Machine-learning estimates, not calculations

| compound | space group | case | functional | migration barrier [eV] |
|---|---|---|---|---|
| SiC | F-43m | Cl migration by the interstitial mechanism, 3C, charge +3 | ML-predicted r2SCAN | 2.36 |